Calculated results with some random noise added

At the approximate HSE06 level, the Be–H complex (Be_{Si}–H_{i}) in 4H-SiC shows a binding energy Eb for EF at the VBM (> 0 is attractive) of 2.08 eV.
At the approximate HSE06 level, Cl on O's site next to interstitial O in monoclinic ZrO2 in P21/c (remark: Cl_O–O_i(+5) has rearranged away from the named sites; the host may rearrange around Cl_O–O_i(+5); Cl_O–O_i(+5) may not be converged; the host may rearrange around Cl_O(+3)) shows a binding energy Eb for (Cl_{O}–O_{i})⁺⁵ formed from Cl_{O}⁺³ + O_{i}⁺² (> 0 is attractive) of -0.1 eV.
According to approximate HSE06, Ge on Al's site next to S on N's site in wurtzite AlN in P63mc has a binding energy Eb for (Ge_{Al}–S_{N})⁻¹ formed from Ge_{Al}⁻¹ + S_{N}⁰ (> 0 is attractive) of 1.27 eV.
At the approximate HSE06 level, the Fe–Be complex (Fe_{Ga}–Be_{i}) in hexagonal GaN shows a binding energy Eb for EF at the CBM (> 0 is attractive) of 2.02 eV.